# Approximate values from a learned model for materials that may not exist (not first-principles results)

At the ML-r2SCAN+rVV10 level, amorphous In5Te79S16 (remark: a learned potential made the glass) shows a Young's modulus of 19.8 GPa. At the ML-HSE06, on the structure from r2SCANh level, orthorhombic K3Ca2Gd3Hf3O16 (Pbcm, No. 57) shows an electronic permittivity in HSE06 of 3.45. At the ML-r2SCAN level, tetragonal Zn4CoS5 (I-4, No. 82) shows an electronic permittivity of 5.90. At the ML-HSE06 level, Si vacancy in GdSiO3 (P-31m) (remark: further charges may be stable) shows a transition level above valence band (+1/0) of 0.80 eV.